This document contains no calculations or measurements, only machine-learned estimates of what each named method would give. Some random noise has been added.

With exchange and correlation described by estimated r²SCAN, the relaxed interfacial work of separation for ruthenium diboride-type OsB2(110) covered first with an amount of C equivalent to 1.11 ML and then with Na(110) (remark: not checked against measurements) is 1.1 J/m2.
Applied to an interface holding F at 0.50 monolayer coverage between Cu(001) and SiC(11-20) (4H type) (remark: not checked against measurements), estimated r²SCAN gives the relaxed work of adhesion as 1.2 J/m2.
Q: What is the estimated r2SCAN+rVV10 relaxed interfacial work of separation for Pb(111) on Hf-terminated aluminium diboride-type HfB2(0001) with S at a dose of 1.3e15 cm^-2 trapped beneath the film (remark: this method has passed no lab check, and failed one on pairs that react)? A: about 1.1 J/m2.
The estimated r2SCAN+rVV10 prediction for the relaxed separation work of B-terminated rhenium diboride-type ReB2(0001) covered first with Mg at 9.8 atoms per nm² and then with Pt(111) (remark: this method has passed no lab check, and failed one on pairs that react) is 3.1 J/m2.
For reference, the estimated r²SCAN relaxed work of adhesion for Pd(001) on fluorite-type CdF2(111) with an amount of N equivalent to 2/3 ML trapped beneath the film (remark: not checked against measurements) is about 0.24 J/m2.
The estimated r²SCAN functional places the film-substrate work of separation (including relaxation, with the impurity remaining on the surface where it is more stable) for the interface between Ir(111) and rutile-type OsO2(110) containing a sheet density of 5.0e14 H atoms per cm² (remark: not checked against measurements) at 1.2 J/m2.
In the estimated r2SCAN+rVV10 description of the NiAl(110)/WSi-terminated W5Si3-type W5Si3(110) stack with 1.0e15 atoms/cm² of F between the layers (remark: this method has passed no lab check, and failed one on pairs that react), the impurity-modified work of separation is 0.7 J/m2.
Density functional theory with estimated r²SCAN puts the separation energy per unit area (after relaxation, impurity kept on the side that minimizes the energy) for the Bi(0001)/W-terminated tungsten carbide-type WC(0001) boundary decorated with O impurities at 3.4e14 cm⁻² (remark: not checked against measurements) at 0.5 J/m2.
